Machine-learning estimates, not calculations

| Compound | Space group | System | Theory | Remark | Result |
|---|---|---|---|---|---|
| monoclinic ZrO2 | P21/c | nearest-neighbor pair of Ti in place of one Zr atom and substitutional As on the Zr sublattice | ML-HSE06 | shallow levels aren't counted | +1/-1 level relative to the VBM 3.18 eV |
| cubic Y2O3 | - | interstitial nitrogen beside substitutional zinc on the yttrium sublattice | ML-HSE06 | - | binding energy at E_F = the conduction band's bottom -0.94 eV |
| α-quartz SiO2 | - | C atom at an interstitial site paired with a Li interstitial | ML-predicted HSE06 | - | binding energy (positive if they attract) (C_i(-2) + Li_i(+1) → C_i–Li_i(-1)) 3.64 eV |
| bixbyite In2O3 | Ia-3 | F on O's site next to interstitial C | ML-HSE06 | shallow levels aren't counted | CBM-referenced depth of ε(+3/+1) 0.62 eV |
| theta-Al2O3 | C2/m | first-neighbour pair formed by the Li-on-Al substitution and N substituting for O | estimated HSE06 | - | defect-pair binding energy for Li_Al(-1) + N_O(+1) → Li_Al–N_O(0) 2.23 eV |
| 4H-SiC | - | Ga on Si's site next to Te on Si's site | surrogate HSE06 | shallow levels aren't counted | energy of the 0/-1 transition above the valence band top 2.72 eV |
| Si-I | - | Cu interstitial as a nearest neighbour of Si at an interstitial site | estimated HSE06 | - | pair binding energy (Cu_i(+1) + Si_i(+1) → Cu_i–Si_i(+2)) 0.35 eV |
| polar orthorhombic HfO2 | - | Te in place of one O atom paired with a Li interstitial | ML-predicted HSE06 | - | binding energy (positive if they attract) (between neutral defects) 0.47 eV |
| wurtzite GaN | P63mc | extra, interstitial Cr atom beside substitutional Fe on the Ga sublattice | estimated HSE06 | - | binding energy (positive if they attract) (Fe_Ga(0) + Cr_i(+1) → Fe_Ga–Cr_i(+1)) 1.03 eV |
| 2H-AlN | - | Cl on the N sublattice directly beside Ga substituting for Al | surrogate HSE06 | - | binding energy evaluated at the valence band's top 0.13 eV |
| HfZrO4 | Pc | complex of Zn replacing a Hf atom and a C atom at an interstitial site, an ordered alloy | ML-estimated HSE06 | shallow levels aren't counted | +4/+2 thermodynamic level below the CBM 5.15 eV |
| beta-Ga2O3 | - | C on O's site next to N on O's site | ML-predicted HSE06 | - | binding energy at E_F = the conduction band's bottom 0.42 eV |